Surrogate-model predictions

## α-W(110)/PuBr3-type DyCl₃(010) interface
surrogate r2SCAN+rVV10 results
remark: this method failed a lab check: work of separation
work of separation: 0.7 J m-2

## P21/m HfTe3(001) on P4/nmm LaCuOSe(102)
surrogate r2SCAN+rVV10 results
remark: this method failed a lab check: work of separation
work of separation: 0.6 J m-2

## CsCl-type HoHg(110)/β-CdUO₄(010) interface
surrogate r2SCAN+rVV10 results
remark: this method failed a lab check: work of separation
work of separation: 2.7 J m-2

## β′-NbRu(101)/orthorhombic RuB₂(100) interface
surrogate r2SCAN+rVV10 results
work of separation: 5.2 J m-2